Approximate values from a learned model for known or invented materials (not simulated directly).

[ML-r2SCAN+rVV10] PtRuTe₆ in No. 148: shear modulus = 40 GPa
[ML-r2SCAN+rVV10] ordered MgSe₀.₅S₀.₅ in No. 160: shear modulus = 19 GPa
[ML-r2SCAN+U] Nb₆O₁₁Ti₃ in No. 164: shear modulus = 97 GPa
[ML-r2SCAN+rVV10] FeLa₂Se in No. 166: shear modulus = 24 GPa